Source of all values: a machine-learned model estimating the named method's output, not calculations or measurements. Some random noise has been added.

Within ML-predicted r2SCAN+rVV10, the work of separation after relaxation for an overlayer of Rh(111) on PdCoO2(01-12) (delafossite structure) with 1.5e14 F atoms per square centimetre at the buried interface (remark: this method has passed no lab check, and failed one on pairs that react) comes to 2.05 J/m2.
The work of adhesion (energy per area to part the interface into relaxed surfaces, leaving the impurity where the energy is lower) that ML-predicted r2SCAN assigns to Tl(0001)/TaN(110) (rock salt structure) with 4.9e14 S atoms per square centimetre between film and substrate (remark: not checked against measurements) is 0.71 J/m2.
Checked the ML-predicted r2SCAN work of separation (relaxed separated slabs minus the joined interface, per unit area, with the impurity on its preferred side) for the Ir(001)/Nb2C(01-11) (anti-CdI2 structure) stack with Cr at 0.17 monolayer coverage between the layers (remark: not checked against measurements) and got about 4.30 J/m².
[ML-predicted r2SCAN] The relaxed separation work for the RuAl(110)/Hf-ended SrHfO3(101) (orthorhombic perovskite structure) interface with 9.0 atoms of O per square nanometre (remark: not checked against measurements) is about 0.9 J/m².
Within ML-predicted r2SCAN+rVV10, the relaxed film-substrate work of separation for the Au(111)-on-rhenium trioxide-type ReO3(110) interface carrying O at an areal density of 10.1 nm^-2 (remark: this method has passed no lab check, and failed one on pairs that react) comes to 0.4 J/m2.
For a film of NiAl(110) on antifluorite-type Li2O(110) with 13.6 atoms of S per square nanometre at the interface (remark: this method failed a lab check: a work of adhesion's change between two substrates), ML-predicted r2SCAN+rVV10 gives the impurity-modified work of separation as about 0.95 J/m2.
ML-predicted r2SCAN puts the interfacial work of separation (both surfaces relaxed, impurity retained by the one that binds it more strongly) for a film of Au(001) on rhenium diboride-type ReB2(10-10) with 9.3e14 atoms/cm² of N at the interface (remark: not checked against measurements) at about 0.6 J/m2.
This section concerns an interface holding an amount of Cl equivalent to 1.05 ML between Pd(001) and tugarinovite-type MoO2(100) (remark: not checked against measurements), whose film-substrate work of separation (including relaxation, with the impurity remaining on the surface where it is more stable) in ML-predicted r2SCAN is 1.8 J/m2.
If ML-predicted r2SCAN is used for an overlayer of Fe(110) on Al-ended γ-LiAlO2-type LiAlO2(101) with O at a coverage of 3/4 ML at the buried interface (remark: not checked against measurements), the resulting film-substrate work of separation (including relaxation, with the impurity remaining on the surface where it is more stable) is 0.5 J/m2.
For the Cr(110)/bixbyite-type Y2O3(110) interface with 10.1 O atoms per square nanometre (remark: not checked against measurements), the relaxed film-substrate work of separation at the ML-predicted r2SCAN level of theory is 0.7 J/m2.
